orthorhombic Zn23Pd3 (No. 46) by ML-r2SCAN → free-carrier plasma frequency 5.24 eV
Cs3NaUPaS6 (Pmmm) by ML-r2SCAN+rVV10 → free-carrier plasma frequency 0.36 eV
orthorhombic Al2RuPr5 (No. 55) by ML-r2SCAN → free-carrier plasma frequency 2.18 eV
tetragonal InPd2Hf2 (No. 127) by ML-r2SCAN → free-carrier plasma frequency 3.85 eV
Ba6IrAu3 (P21/c) by ML-r2SCAN → free-carrier plasma frequency 1.51 eV
La12Ni6Ga (Im-3) by ML-r2SCAN → free-carrier plasma frequency 2.05 eV
monoclinic IrSc2Si2 (No. 12) by ML-r2SCAN → free-carrier plasma frequency 2.67 eV
tetragonal Pt2YAs2 (No. 129) by ML-r2SCAN → free-carrier plasma frequency 3.95 eV
trigonal Mg2U2Mn3Si3Os7 (No. 156) by ML-r2SCAN → free-carrier plasma frequency 1.71 eV
rhombohedral Ti2AsPo2 (No. 166) by ML-r2SCAN+rVV10 → free-carrier plasma frequency 2.96 eV
monoclinic Ru8Ni16Cd3Zn6 (No. 12) by ML-r2SCAN → free-carrier plasma frequency 2.80 eV
Ti2NiSi2 (Immm) by ML-r2SCAN → free-carrier plasma frequency 2.97 eV
tetragonal In5NiHo (No. 123) by ML-r2SCAN → free-carrier plasma frequency 5.34 eV
monoclinic Pd2ScTh (No. 11) by ML-r2SCAN → free-carrier plasma frequency 3.55 eV
trigonal Sn2In6Sr (No. 164) by ML-r2SCAN → free-carrier plasma frequency 5.34 eV
TaPd (Cmme) by ML-r2SCAN → free-carrier plasma frequency 5.59 eV